Crystal  Space group  Case  Functional  Remark  Result
MgCdO2  Pmmn  -  ML-r2SCAN and HSE06  -  static dielectric constant 17.9
BaLaTi2O6  P4/mmm  -  ML-HSE06  -  predicted band gap 0.00 eV
Sr2CuInO4  P21/c  (30-2) face  ML-r²SCAN  -  ionization potential 3.84 eV
amorphous Nd1O1.29N0.14 on monolayer WSe2  -  -  ML-r2SCAN with hybrid band edges  a learned potential made the glass; this method failed a lab check; 4f levels left out  electron barrier 2.49 eV
tetragonal zinc thiogallate (100) covered by orthorhombic magnesium silicon nitride (010)  -  -  ML-r2SCAN+rVV10  this method failed a lab check  work of separation 0.50 J/m²
LiLa3Cr2O9  C2  -  ML-r2SCAN+U  -  mean electron effective mass 16.7 electron masses
Sr2BN2Cl  Pnma  (103) face  ML-r²SCAN  -  ionization potential 3.72 eV
CaY3Mn5Se12  C2/c  diffusion of interstitial Y, ion charge: 2, path: the easiest  ML-HSE06 on a learned potential's paths  -  migration barrier 1.27 eV
IrZnBi  I4/mmm  -  ML-r²SCAN  -  shear modulus 35.7 GPa
GaAs0.5P0.5/In0.5Al0.375Ga0.125As0.9375P0.0625 on In0.375Ga0.625As(001)  -  -  ML-HSE06+SOC  this method failed a lab check  hole barrier from the first layer into the second 0.21 eV
ZrO(CO3)  C2/m  -  ML-TASK  -  predicted band gap 5.06 eV
amorphous Ni56Co26Hf18  -  -  ML-r²SCAN  a learned potential made the glass  formation energy -0.15 eV/atom
Ba3W2O9  R-3c  F-for-O substitution, growth conditions most conducive to defect formation  ML-r2SCAN with HSE06 band edges  further charges may be stable  formation energy with Fermi level in mid gap 0.02 eV
A15 Cr  -  dilute P dopant  ML-r²SCAN  -  heat of solution from its element -0.40 eV
Ba5Sr7  I4/mmm  (116) face  ML-r2SCAN+rVV10  -  surface energy 0.38 J/m²
SeO3  P212121  -  ML-r²SCAN  -  bulk modulus 22.9 GPa
foordite tin niobate (001) contacted by fcc gold (100)  -  -  ML-r2SCAN+rVV10 with HSE06 band edges  this method failed a lab check  electron barrier 0.70 eV
Ag2SB2  P-6m2  -  ML-PBEsol  -  resistivity at 300 K 15.7 μΩ cm
two-layer GeSe3  -  -  ML-r2SCAN+rVV10  this method failed a lab check  work of separation 0.275 J/m²
Al0.9375In0.0625As/In0.25Al0.6875Ga0.0625As heterojunction, strained to InP (001)  -  -  ML-HSE06+SOC  this method failed a lab check  hole barrier from the first layer into the second -0.07 eV
SrAl4Si5O17  P21/m  (100) surface, from the bulk band edges  ML-r²SCAN  -  ionization potential 8.03 eV
CsPb5ScO12  C2/m  Sc monovacancy  ML-HSE06  further charges may be stable  transition level above valence band (0/-1) 1.57 eV
Y3Mg7Ag4  C2/m  -  ML-r²SCAN  -  predicted band gap 0.00 eV
InGa2Sb3  Cc  Sb self-interstitial  ML-r2SCAN+rVV10 with HSE06 band edges  further charges may be stable  transition level above valence band (+1/0) 0.27 eV